Estimated by a model fitted to DFT

crystal	case	functional	binding energy (positive if they attract) (between neutral defects) [eV]
4H-SiC	aluminum at a carbon site next to a chlorine atom at an interstitial site	ML-HSE06	3.07